Task: estimate the ML-r2SCAN+rVV10 result for the (110) surface of CsSmS2 (C2/c) (from the bulk band edges) (remark: 4f levels left out).
Answer: ionization potential 4.18 eV

Task: estimate the ML-r²SCAN result for S4 Ta1 Y1(11-1) surface (P2/c) (from the bulk band edges).
Answer: ionization potential 6.41 eV

Q: What does ML-HSE give for Al2 Ge1 O5(001) surface (P-1) (from the bulk band edges)?
A: The ionization potential is 8.65 eV.

Q: What does ML-HSE give for Hg1 S3 Zn2(100) surface (Cmc21) (from the bulk band edges)?
A: The ionization potential is 6.50 eV.

Q: What does ML-HSE give for the (116) surface of K3Cd2Cl2F5 (I4/mmm) (from the bulk band edges)?
A: The ionization potential is 7.25 eV.

Task: estimate the ML-HSE result for the (100) surface of BaNd2CoO5 (Immm) (from the bulk band edges) (remark: 4f levels left out).
Answer: ionization potential 3.83 eV

Task: estimate the ML-r²SCAN result for ordered Mg0.5Cd0.5Se0.5S0.5(01-1) surface (P-1) (from the bulk band edges).
Answer: ionization potential 6.36 eV

Q: What does ML-r²SCAN give for Au3 Ge1 P7(100) surface (P21/m) (from the bulk band edges)?
A: The ionization potential is 4.79 eV.

Task: estimate the ML-r2SCAN+rVV10 result for Ge1 S2(110) surface (I-43m) (from the bulk band edges).
Answer: ionization potential 6.76 eV

Task: estimate the ML-HSE result for the (0001) surface of Y6MoO12 (R-3) (from the bulk band edges).
Answer: ionization potential 6.99 eV

Task: estimate the ML-r²SCAN result for Lu2 O6 Ra3(103) surface (I4/mmm) (from the bulk band edges).
Answer: ionization potential 3.15 eV

Q: What does ML-HSE give for Al1 B1 N1 P1(11-20) surface (R3m) (from the bulk band edges)?
A: The ionization potential is 5.28 eV.

Q: What does ML-HSE give for Fe18 Mn7 O36 Zn2(110) surface (Fd-3m) (from the bulk band edges)?
A: The ionization potential is 5.91 eV.

Task: estimate the ML-HSE result for Ac1 O6 Pu1 Rb2(110) surface (Fm-3m) (from the bulk band edges).
Answer: ionization potential 6.52 eV

Task: estimate the ML-HSE result for the (0001) surface of NaSeH (R3m) (from the bulk band edges).
Answer: ionization potential 4.82 eV

Task: estimate the ML-HSE result for P1 Se2 Sr3 Te2(230) surface (Pmn21) (from the bulk band edges).
Answer: ionization potential 4.68 eV

Task: estimate the ML-HSE result for the (001) surface of SmIrO3 (Pnma) (from the bulk band edges) (remark: 4f levels left out).
Answer: ionization potential 5.27 eV

Q: What does ML-HSE give for the (112) surface of Mg2GeSe4 (Pnma) (from the bulk band edges)?
A: The ionization potential is 6.65 eV.

Task: estimate the ML-HSE result for Ca1 Ni2 O8 P2(01-1) surface (P-1) (from the bulk band edges).
Answer: ionization potential 8.10 eV

Q: What does ML-r2SCAN+rVV10 give for Al1 As1(21-30) surface (P63mc) (from the bulk band edges)?
A: The ionization potential is 5.56 eV.

Task: estimate the ML-HSE result for Pt3 Se8 Ta2(170) surface (Pbam) (from the bulk band edges).
Answer: ionization potential 5.62 eV

Task: estimate the ML-r²SCAN result for Ni1 O1(210) surface (Fm-3m) (from the bulk band edges).
Answer: ionization potential 5.32 eV

Task: estimate the ML-r²SCAN result for Ca2 O1 Sb2 Sr2(101) surface (I4/mmm) (from the bulk band edges).
Answer: ionization potential 2.87 eV

Q: What does ML-HSE give for Cu2 Mg1 Se1 Si1 Te3(010) surface (Cm) (from the bulk band edges)?
A: The ionization potential is 5.70 eV.

Q: What does ML-HSE give for pseudobrookite Ga2TiO5(530) surface (from the bulk band edges)?
A: The ionization potential is 8.07 eV.

Q: What does ML-HSE give for Ca1 F6 Sb1(0001) surface (R-3) (from the bulk band edges)?
A: The ionization potential is 7.34 eV.

Q: What does ML-r²SCAN give for the (01-12) surface of Li2SrS2 (P-3m1) (from the bulk band edges)?
A: The ionization potential is 4.94 eV.

Q: What does ML-r²SCAN give for the (01-18) surface of ZnFe2O4 (R3m) (from the bulk band edges)?
A: The ionization potential is 5.80 eV.

Task: estimate the ML-r²SCAN result for the (110) surface of MgHfN2 (I41/amd) (from the bulk band edges).
Answer: ionization potential 4.38 eV

Task: estimate the ML-r²SCAN result for O4 P1 Rh1(001) surface (Cmcm) (from the bulk band edges).
Answer: ionization potential 5.89 eV

Q: What does ML-r²SCAN give for the (001) surface of Zn5SSe4 (I-4m2) (from the bulk band edges)?
A: The ionization potential is 5.65 eV.

Task: estimate the ML-r²SCAN result for O7 Pr2 Si2(110) surface (Fd-3m) (from the bulk band edges) (remark: 4f levels left out).
Answer: ionization potential 5.27 eV